Estimates, from a fitted model

# ML-estimated incompressibility [GPa]; ML-estimated Debye temperature [K]
Zn0.592Mn0.148Fe0.18Mg0.08Ga2O4 is 194, 538
Ir0.71Co0.29O2 is 263, 438
Ta2TeC [P6_3/mmc] is 104, 235
ZrYb0.15Mn1.85 is 119, 365
Gd12Ti3Ga4 is 51, 211
CrO [Fm-3m] is 155, 525
CeMn1.6Se0.4 is 63, 238
RhIrGe is 233, 285
SnCo2Hf2 is 154, 317
PrSb2Ni [P4/nmm] is 80, 256
Re4SrO4 is 187, 312
palladium pernitride [Pa-3] is 144, 429
InGe2 is 59, 204
LuSCl is 31.6, 208
Fe2Ce2BaAs4 is 64, 256
Li2V2CrTeO8 is 80, 459
Al0.88B0.12H3 is 33.5, 681
FeAs0.9P0.1 is 127, 438
LaMn0.79Ga0.21O3 [Pnma] is 147, 429
AuAsS3 is 16.9, 162
indium arsenate is 88, 395
Na0.4K1.6MgC2O6 [R-3m] is 56, 456
Sm2Zr1.98Ti0.02O7 is 168, 513
Mo4Fe2V is 237, 417
LuKO2 is 91, 391
LaN3 is 72, 319
Cr0.3Ga1.7O3 is 192, 566
VCs2O4 is 27.7, 204
NiErSe2 is 73, 238
Ga2Rb4S5 is 23.5, 194
Ce0.9BaY0.1O2.925 is 107, 369
CsFe4Sb12 is 81, 275